Surrogate-model predictions for materials that may not exist (not calculations):

[ML-HSE06] monoclinic Sc6Bi3Sb2WF10 in #8: predicted E_gap = 0.3 eV
[ML-HSE06] tetragonal Ac2Y3As5S20 in #139: predicted E_gap = 2.7 eV
[ML-HSE06] rhombohedral Rh3InSbS2 in #166: predicted E_gap = 0.0 eV
[ML-HSE06] Ba4HfIr3O12 in R-3m: predicted E_gap = 0.4 eV
[ML-HSE06] C18H33Nb3O5 in P1: predicted E_gap = 3.3 eV
[ML-HSE06] monoclinic Ba2Hf3Se8 in #12: predicted E_gap = 2.0 eV
[ML-HSE06] orthorhombic Nd6B2NClO13 in #36 (remark: 4f levels left out): predicted E_gap = 3.9 eV
[ML-GW (G₀W₀@r2SCAN)] orthorhombic Na8IrRhO10 in #29: predicted E_gap = 1.6 eV